{"formula": "amorphous SiO2/HfO2 with an oxide layer of Cs, at 3.6×10¹⁴ cations/cm²", "xc": "ML-r2SCAN", "remark": "a learned potential made the glass; this method failed a lab check; the HfO2 is largely crystalline", "ΔVt [V]": -2.185}
{"formula": "a-SiO₂/a-HfO₂ heterostructure with a ternary oxide interlayer of 75 cation% Nd and 25 cation% B", "xc": "ML-r2SCAN", "remark": "a learned potential made the glass; this method failed a lab check; the HfO2 is largely crystalline", "ΔVt [V]": -0.478}
{"formula": "a-SiO₂/a-HfO₂ heterostructure with a ternary oxide interlayer of 50 cation% Nd and 50 cation% W", "xc": "ML-r2SCAN", "remark": "a learned potential made the glass; this method failed a lab check; the HfO2 is largely crystalline", "ΔVt [V]": -0.352}
{"formula": "a-SiO₂/a-HfO₂ heterostructure with a ternary oxide interlayer of 75 cation% Y and 25 cation% Yb", "xc": "ML-r2SCAN", "remark": "a learned potential made the glass; this method failed a lab check; the HfO2 is largely crystalline", "ΔVt [V]": -0.365}
{"formula": "a-SiO₂/a-HfO₂ heterostructure with a ternary oxide interlayer of 75 cation% Mg and 25 cation% P", "xc": "ML-r2SCAN", "remark": "a learned potential made the glass; this method failed a lab check; the HfO2 is largely crystalline", "ΔVt [V]": -0.314}
{"formula": "a-SiO₂/a-HfO₂ heterostructure with a ternary oxide interlayer of 75 cation% B and 25 cation% Al", "xc": "ML-r2SCAN", "remark": "a learned potential made the glass; this method failed a lab check; the HfO2 is largely crystalline", "ΔVt [V]": -0.107}
{"formula": "a-SiO₂/a-HfO₂ heterostructure with a ternary oxide interlayer of 75 cation% Sc and 25 cation% Ba", "xc": "ML-r2SCAN", "remark": "a learned potential made the glass; this method failed a lab check; the HfO2 is largely crystalline", "ΔVt [V]": -0.560}
{"formula": "(Ba,Sc)Ox-inserted amorphous SiO₂/HfO₂ at a cation dose of 3.6×10¹⁴ cm⁻² (50% Ba, 50% Sc)", "xc": "ML-r2SCAN", "remark": "a learned potential made the glass; this method failed a lab check; the HfO2 is largely crystalline", "ΔVt [V]": -0.869}
{"formula": "a-SiO₂/a-HfO₂ heterostructure with a ternary oxide interlayer of 75 cation% Na and 25 cation% Y", "xc": "ML-r2SCAN", "remark": "a learned potential made the glass; this method failed a lab check; the HfO2 is largely crystalline", "ΔVt [V]": -1.359}
{"formula": "a-SiO₂/a-HfO₂ heterostructure with a ternary oxide interlayer of 75 cation% Pr and 25 cation% Gd", "xc": "ML-r2SCAN", "remark": "a learned potential made the glass; this method failed a lab check; the HfO2 is largely crystalline", "ΔVt [V]": -0.584}
{"formula": "a-SiO₂/a-HfO₂ heterostructure with a ternary oxide interlayer of 75 cation% W and 25 cation% Eu", "xc": "ML-r2SCAN", "remark": "a learned potential made the glass; this method failed a lab check; the HfO2 is largely crystalline", "ΔVt [V]": -0.247}
{"formula": "amorphous SiO2/HfO2 with an oxide layer of 75% Bi and 25% Ge", "xc": "ML-r2SCAN", "remark": "a learned potential made the glass; this method failed a lab check; the HfO2 is largely crystalline", "ΔVt [V]": -0.615}
{"formula": "a-SiO₂/a-HfO₂ heterostructure with a ternary oxide interlayer of 50 cation% La and 50 cation% Ga", "xc": "ML-r2SCAN", "remark": "a learned potential made the glass; this method failed a lab check; the HfO2 is largely crystalline", "ΔVt [V]": -0.363}
{"formula": "a-SiO₂/a-HfO₂ heterostructure with a ternary oxide interlayer of 75 cation% Te and 25 cation% Be", "xc": "ML-r2SCAN", "remark": "a learned potential made the glass; this method failed a lab check; the HfO2 is largely crystalline", "ΔVt [V]": -0.705}
{"formula": "amorphous SiO2/HfO2 with an oxide layer of 50% W and 50% Hg", "xc": "ML-r2SCAN", "remark": "a learned potential made the glass; this method failed a lab check; the HfO2 is largely crystalline", "ΔVt [V]": -0.655}
{"formula": "amorphous SiO2/HfO2 with an oxide layer of 50% Sr and 50% Ta", "xc": "ML-r2SCAN", "remark": "a learned potential made the glass; this method failed a lab check; the HfO2 is largely crystalline", "ΔVt [V]": -0.639}
{"formula": "amorphous SiO2/HfO2 with an oxide layer of 50% Al and 50% Tm", "xc": "ML-r2SCAN", "remark": "a learned potential made the glass; this method failed a lab check; the HfO2 is largely crystalline", "ΔVt [V]": -0.090}
{"formula": "a-SiO₂/a-HfO₂ heterostructure with a ternary oxide interlayer of 50 cation% Li and 50 cation% Mo", "xc": "ML-r2SCAN", "remark": "a learned potential made the glass; this method failed a lab check; the HfO2 is largely crystalline", "ΔVt [V]": -0.761}
{"formula": "a-SiO₂/a-HfO₂ heterostructure with a ternary oxide interlayer of 50 cation% Tb and 50 cation% P", "xc": "ML-r2SCAN", "remark": "a learned potential made the glass; this method failed a lab check; the HfO2 is largely crystalline", "ΔVt [V]": -0.333}
{"formula": "SiO₂/HfO₂ (amorphous, dipole layer: Hg oxide, cation dose: 3.6×10¹⁴/cm²)", "xc": "ML-r2SCAN", "remark": "a learned potential made the glass; this method failed a lab check; the HfO2 is largely crystalline", "ΔVt [V]": -0.661}
{"formula": "a-SiO₂/a-HfO₂ heterostructure with a ternary oxide interlayer of 50 cation% La and 50 cation% Tm", "xc": "ML-r2SCAN", "remark": "a learned potential made the glass; this method failed a lab check; the HfO2 is largely crystalline", "ΔVt [V]": -0.456}
{"formula": "a-SiO₂/a-HfO₂ heterostructure with a ternary oxide interlayer of 75 cation% Y and 25 cation% Al", "xc": "ML-r2SCAN", "remark": "a learned potential made the glass; this method failed a lab check; the HfO2 is largely crystalline", "ΔVt [V]": -0.288}
{"formula": "a-SiO₂/a-HfO₂ heterostructure with a ternary oxide interlayer of 75 cation% Rb and 25 cation% Nb", "xc": "ML-r2SCAN", "remark": "a learned potential made the glass; this method failed a lab check; the HfO2 is largely crystalline", "ΔVt [V]": -1.645}
{"formula": "amorphous SiO2/HfO2 with an oxide layer of 50% B and 50% Ho", "xc": "ML-r2SCAN", "remark": "a learned potential made the glass; this method failed a lab check; the HfO2 is largely crystalline", "ΔVt [V]": -0.237}
{"formula": "amorphous SiO2/HfO2 with an oxide layer of 75% Pa and 25% Nb", "xc": "ML-r2SCAN", "remark": "a learned potential made the glass; this method failed a lab check; the HfO2 is largely crystalline", "ΔVt [V]": -0.199}
{"formula": "a-SiO₂/a-HfO₂ heterostructure with a ternary oxide interlayer of 75 cation% Bi and 25 cation% Ga", "xc": "ML-r2SCAN", "remark": "a learned potential made the glass; this method failed a lab check; the HfO2 is largely crystalline", "ΔVt [V]": -0.571}
{"formula": "a-SiO₂/a-HfO₂ heterostructure with a ternary oxide interlayer of 75 cation% Ac and 25 cation% Ti", "xc": "ML-r2SCAN", "remark": "a learned potential made the glass; this method failed a lab check; the HfO2 is largely crystalline", "ΔVt [V]": -0.493}
{"formula": "amorphous SiO2/HfO2 with an oxide layer of 50% Gd and 50% Zr", "xc": "ML-r2SCAN", "remark": "a learned potential made the glass; this method failed a lab check; the HfO2 is largely crystalline", "ΔVt [V]": -0.257}
{"formula": "a-SiO₂/a-HfO₂ heterostructure with a ternary oxide interlayer of 75 cation% Ba and 25 cation% Al", "xc": "ML-r2SCAN", "remark": "a learned potential made the glass; this method failed a lab check; the HfO2 is largely crystalline", "ΔVt [V]": -1.076}
{"formula": "amorphous SiO2/HfO2 with an oxide layer of 50% La and 50% U", "xc": "ML-r2SCAN", "remark": "a learned potential made the glass; this method failed a lab check; the HfO2 is largely crystalline", "ΔVt [V]": -0.327}
{"formula": "a-SiO₂/a-HfO₂ heterostructure with a ternary oxide interlayer of 50 cation% Bi and 50 cation% Sn", "xc": "ML-r2SCAN", "remark": "a learned potential made the glass; this method failed a lab check; the HfO2 is largely crystalline", "ΔVt [V]": -0.371}
{"formula": "amorphous SiO2/HfO2 with an oxide layer of 75% Ce and 25% Mo", "xc": "ML-r2SCAN", "remark": "a learned potential made the glass; this method failed a lab check; the HfO2 is largely crystalline", "ΔVt [V]": -0.474}